Estimates for ideal, clean interfaces

[ML-r2SCAN+rVV10] TaN (10-10) [P-6m2] on a CuNbO3 (110) substrate (remark: this method failed a lab check: work of separation): work of separation = 1.5 J m-2